Machine-learning estimates, not calculations

When the V_Al defect in the first coordination shell of a vacant Al site in θ-Al2O3 (C2/m) is calculated with ML-HSE06, the defect-pair binding energy for v_Al(-1) + v_Al(-1) → v_Al–v_Al(-2) is 0.5 eV.

We ran ML-HSE06 on Ta on Hf's site next to interstitial K in monoclinic HfO2 (remark: shallow levels aren't counted) and found that its 0/-1 thermodynamic level (from VBM) is 5.65 eV.

We ran ML-estimated HSE06 on the Al_W-V_Se pair in 2H-WSe2 and found that its neutral-state association energy is 0.9 eV.

We ran ML-predicted r2SCAN on Ar atom at an interstitial site [0] in Y2O3 (bixbyite) and found that its activation energy for migration is 1.43 eV.

When the Mg_Ga substitutional defect as a nearest neighbour of one Zr atom in place of a host Ga atom in α-GaN is calculated with surrogate HSE06, the energy gain upon Mg_Ga(-1) + Zr_Ga(+1) → Mg_Ga–Zr_Ga(0) is 0.54 eV.

When a nearest-neighbor pair of manganese at a silicon site and iodine substituting for nitrogen in β-Si3N4 is calculated with ML-estimated HSE06 (remark: shallow levels aren't counted), the ε(+2/+1) − E_V is 0.76 eV.

When Au hopping via vacancies in Nb (Im-3m) (bcc, on Nb's site, paired with a vacancy of Nb) is calculated with ML-r2SCAN, the kinetic barrier to long-range diffusion is 1.26 eV.

When the Mn_Ge substitutional defect with one Fe atom in an interstitial position as its nearest neighbour in diamond-cubic Ge (Fd-3m) is calculated with ML-estimated HSE06 (remark: shallow levels aren't counted), the transition level above valence band (+1/0) is 0.43 eV.

We ran ML-estimated r2SCAN on As on Pt moving with a neighbouring V_Pt in Pt (fcc) and found that its activation energy for migration is 0.89 eV.

When Ru substituting for Si with In occupying one Si site as its nearest neighbour in diamond cubic Si is calculated with surrogate HSE06 (remark: shallow levels aren't counted), the +1/0 ionization level above the VBM is 0.91 eV.

When C at a site normally held by O with Sb on the Ga sublattice as its nearest neighbour in monoclinic Ga2O3 is calculated with estimated HSE06, the binding energy for C_O(0) + Sb_Ga(0) → C_O–Sb_Ga(0) is 2.03 eV.

We ran ML-predicted HSE06 on substitutional phosphorus on the zinc sublattice next to substitutional strontium on the zinc sublattice in zinc-blende ZnTe (remark: shallow levels aren't counted) and found that its ε(+1/-1) − E_V is 1.22 eV.